Output of a DFT surrogate for real and hypothetical materials:

ML-r2SCAN+rVV10 with HSE06 band edges predicts that As vacancy in ZnBeSn2As4 in I-4 (remark: further charges may be stable) has a trap level E_t − E_v (0/-1) of 0.5 eV.
ML-r2SCAN with HSE06 band edges predicts that O vacancy in La3ScO6 in Cmc21 (remark: further charges may be stable) has a trap level E_t − E_v (0/-1) of 4.9 eV.
ML-r2SCAN with HSE06 band edges predicts that a vacant Si site in benitoite-type TiBaSi3O9 (remark: further charges may be stable) has a trap level E_t − E_v (0/-1) of 2.2 eV.
ML-DD-RSH-CAM gives a S interstitial in CuRbS in Pnma (remark: further charges may be stable) a trap level E_t − E_v (0/-1) of 2.7 eV.
ML-r2SCAN with HSE06 band edges gives a Eu atom occupying an Al lattice site in AlGaO3 in C2/m (remark: further charges may be stable) a trap level E_t − E_v (0/-1) of 4.3 eV.
ML-r2SCAN with HSE06 band edges gives a Li atom occupying a Mg lattice site in Ga2MgGeN4 in I-42m (remark: further charges may be stable) a trap level E_t − E_v (0/-1) of 0.9 eV.
ML-DD-RSH-CAM gives a vacant Cs site in MgDyCsTe3 in Cmcm (remark: further charges may be stable; 4f levels left out) a trap level E_t − E_v (0/-1) of 0.2 eV.
ML-r2SCAN with HSE06 band edges gives In on Zn's site in CaZnO2 in Pna21 (remark: further charges may be stable) a trap level E_t − E_v (0/-1) of 3.7 eV.
ML-r2SCAN+rVV10 with HSE06 band edges predicts that C on P's site in Ca3PI3 in Pm-3m (remark: further charges may be stable) has a trap level E_t − E_v (0/-1) of 1.1 eV.
ML-r2SCAN with HSE06 band edges predicts that a Mg atom occupying a Sc lattice site in CaFe2O4-type strontium scandate (remark: further charges may be stable) has a trap level E_t − E_v (0/-1) of 0.9 eV.
ML-hybrid DFT (HSE06) gives a vacant Cr site in CrN2 (chromium dinitride) in P6_3/mmc (remark: further charges may be stable) a trap level E_t − E_v (0/-1) of 0.5 eV.
ML-hybrid DFT (HSE06) gives a P atom occupying a S lattice site in BS2 (boron disulfide) in P2_1/c (remark: further charges may be stable) a trap level E_t − E_v (0/-1) of 2.1 eV.
ML-r2SCAN with HSE06 band edges predicts that an Al atom occupying a Zr lattice site in Zr3La4O12 in P1 (remark: further charges may be stable) has a trap level E_t − E_v (0/-1) of 1.4 eV.
ML-r2SCAN with HSE06 band edges gives an O atom occupying a N lattice site in Sn2InCuSiN4 in P-1 (remark: further charges may be stable) a trap level E_t − E_v (0/-1) of 1.3 eV.
ML-r2SCAN with HSE06 band edges predicts that a vacant H site in ZnWO4·H2O in P-1 (remark: further charges may be stable) has a trap level E_t − E_v (0/-1) of 1.9 eV.
ML-r2SCAN with HSE06 band edges gives a Li atom occupying a Zn lattice site in Zn2Si2AsP3 in C2 (remark: further charges may be stable) a trap level E_t − E_v (0/-1) of 0.0 eV.
ML-hybrid DFT (HSE06) predicts that a C atom occupying an As lattice site in InCdAsS in R3m (remark: further charges may be stable) has a trap level E_t − E_v (0/-1) of 0.0 eV.
ML-r2SCAN with HSE06 band edges gives a C atom occupying a P lattice site in RuAsP in P2_12_12_1 (remark: further charges may be stable) a trap level E_t − E_v (0/-1) of 0.3 eV.
ML-hybrid DFT (HSE06) gives a N atom occupying a Se lattice site in Zn5OSe4 in I-4m2 (remark: further charges may be stable) a trap level E_t − E_v (0/-1) of 0.2 eV.
ML-r2SCAN with HSE06 band edges predicts that a N atom occupying an O lattice site in YScO3 (yttrium orthoscandate) in Ibca (remark: further charges may be stable) has a trap level E_t − E_v (0/-1) of 2.3 eV.
ML-DD-RSH-CAM gives an In atom occupying a P lattice site in ordered GaAs0.875P0.125 in F-43m (remark: further charges may be stable) a trap level E_t − E_v (0/-1) of 0.5 eV.
ML-DD-RSH-CAM gives a Sn atom occupying a Sb lattice site in Na3SbO3 in I-43m (remark: further charges may be stable) a trap level E_t − E_v (0/-1) of 2.9 eV.
ML-hybrid DFT (HSE06) gives an Yb atom occupying an In lattice site in InZnNaSe3 in Cm (remark: further charges may be stable) a trap level E_t − E_v (0/-1) of 0.9 eV.
ML-r2SCAN with HSE06 band edges gives a Fe atom occupying a Ba lattice site in double perovskite InBa2SbO6 (remark: further charges may be stable) a trap level E_t − E_v (0/-1) of 3.0 eV.
ML-r2SCAN with HSE06 band edges predicts that interstitial F in SrTaF7 in P21/m (remark: further charges may be stable) has a trap level E_t − E_v (0/-1) of 2.5 eV.
ML-r2SCAN with HSE06 band edges predicts that Li on Ca's site in CaSO4 in Pnma (remark: further charges may be stable) has a trap level E_t − E_v (0/-1) of 1.6 eV.
ML-r2SCAN with HSE06 band edges predicts that a vacant Ag site in ScAgBaTe3 in P2_1/m (remark: further charges may be stable) has a trap level E_t − E_v (0/-1) of 0.0 eV.
ML-r2SCAN with HSE06 band edges predicts that a Ta interstitial in TaLaAc2Sb2O12 in C2 (remark: further charges may be stable) has a trap level E_t − E_v (0/-1) of 4.2 eV.
ML-r2SCAN with HSE06 band edges gives a vanadium atom occupying a B lattice site in NaGeBO4 in I-4 (remark: further charges may be stable) a trap level E_t − E_v (0/-1) of 5.4 eV.
ML-DD-RSH-CAM gives a Mg atom occupying an In lattice site in ordered InAs0.75P0.25 in P-43m (remark: further charges may be stable) a trap level E_t − E_v (0/-1) of 0.0 eV.
ML-r2SCAN with HSE06 band edges predicts that a vacant Ga site in GaVO4 (gallium orthovanadate) in Cmcm (remark: further charges may be stable) has a trap level E_t − E_v (0/-1) of 1.3 eV.
ML-hybrid DFT (HSE06) predicts that a N atom occupying a Te lattice site in HgCuAgSiTe4 in I-4 (remark: further charges may be stable) has a trap level E_t − E_v (0/-1) of 0.0 eV.